# Learned estimates of DFT results for real and hypothetical materials (not simulated directly)

ML-r2SCAN run on orthorhombic Y₉Lu₃Si₂Se₆S₄ in Cmcm, no. 63 finished: resistivity times mean free path along worst axis = 41.0 ×10⁻¹⁶ Ω m²